Calculated results with some random noise added

When B on Si's site next to Hf on Si's site in α-quartz SiO2 is calculated with approximate HSE06, the 0/-1 level, VBM-referenced is 2.42 eV.

We ran approximate HSE06 on a single O atom replacing N adjacent to Mg occupying one B site in h-BN (P63/mmc) and found that its 0/-1 thermodynamic level (from VBM) is 5.03 eV.

We ran approximate HSE06 on Al on Hf's site next to Si on Hf's site in polar orthorhombic HfO2 and found that its ε(-1/-3) above the valence band maximum is 5.41 eV.

We ran approximate HSE06 on O vacancy in alpha-Al2O3 (R-3c) and found that its E(+1/0) − E_VBM is 3.77 eV.